Task: estimate the ML-r²SCAN+rVV10 result for a-Hf0.4Ti0.29Ge0.23Zn0.08O1.92 (remark: a learned potential made the glass).
Answer: elastic modulus 114 GPa